Estimates from a network trained on simulations for materials that may not exist (not simulated directly)

Compound, Theory, Remark, Work of separation [J/m²]
monoclinic Ta2Se3(10-1)/TiSi2-type RuAl2(001), ML-r2SCAN+rVV10, this method failed a lab check, 1.0
orthorhombic GdAlO3(001)/rock-salt NdS(100), ML-r2SCAN+rVV10, this method failed a lab check, 1.4
P212121 BaGeO3(001) on F-43m GaAs(100), ML-r2SCAN+rVV10, this method failed a lab check, 0.8
I-42d AgAlS2(101) on P63/mmc InSe(0001), ML-r2SCAN+rVV10, this method failed a lab check, 0.3
orthorhombic W2C(111)/orthorhombic Y3Ge5(011), ML-r2SCAN+rVV10, this method failed a lab check, 3.4
rock-salt LiF(100)/cubic TiC(100), ML-r2SCAN+rVV10, this method failed a lab check, 0.5
"half-Heusler VFeSb(110)/cubic Sn(100), coincidence cell 3", ML-r2SCAN+rVV10, this method failed a lab check, 2.0
cubic Xe(111)/monoclinic Ca3V2O8(11-2), ML-r2SCAN+rVV10, this method failed a lab check, 0.2
orthorhombic YSi(111)/cubic Co2MnSi(110), ML-r2SCAN+rVV10, this method failed a lab check, 3.1
half-Heusler YPtSb(110)/cubic ZnSe(110), ML-r2SCAN+rVV10, this method failed a lab check, 0.9
rhombohedral Ba3Nb2O8(01-12)/B2 TiRe(100), ML-r2SCAN+rVV10, this method failed a lab check, 1.8
cubic La2O3(110)/orthorhombic K2PtS2(001), ML-r2SCAN+rVV10, this method failed a lab check, 0.7
rhombohedral Sb2TeSe2(0001)/TaN(11-20) (P-6m2), ML-r2SCAN+rVV10, this method failed a lab check, 1.7
cubic Ge(110)/orthorhombic CaSc2O4(100), ML-r2SCAN+rVV10, this method failed a lab check, 0.8
cubic NaF(100)/hexagonal SrCuAs(10-10), ML-r2SCAN+rVV10, this method failed a lab check, 0.4
cubic LaS(100)/C15 NdMg2(111), ML-r2SCAN+rVV10, this method failed a lab check, 1.2
cubic Laves phase PrPt2(110)/monoclinic Pt6Si5(001), ML-r2SCAN+rVV10, this method failed a lab check, 3.6
bcc Na(110)/hexagonal Li3P(0001), ML-r2SCAN+rVV10, this method failed a lab check, 0.4
Fm-3m ZrC(100) on C2/m MnPS3(001), ML-r2SCAN+rVV10, this method failed a lab check, 0.5
WC-type MoP(10-10)/tetragonal HgCdTe2(001) [zincblende (100)], ML-r2SCAN+rVV10, this method failed a lab check, 0.5
"SiO2(101) (P41212)/trigonal MgBr2(0001), coincidence cell 2", ML-r2SCAN+rVV10, this method failed a lab check, 0.4
cubic AlAs(110)/monoclinic Ta2Se3(10-1), ML-r2SCAN+rVV10, this method failed a lab check, 0.4
tetragonal PtS(101)/cubic Gd2O3(110), ML-r2SCAN+rVV10, this method failed a lab check, 1.3
antiperovskite K3OI(110)/orthorhombic TiSi(001), ML-r2SCAN+rVV10, this method failed a lab check, 0.7